## TaV on amorphous Al2O3 with 7 O/nm² between them
ML-r2SCAN results
remark: a learned potential made the glass
unrelaxed work of separation: 1.9 J/m²

## crystalline Ti3AlN4/SiO2 interface
ML-r2SCAN results
remark: a learned potential made the glass
unrelaxed work of separation: 1.0 J/m²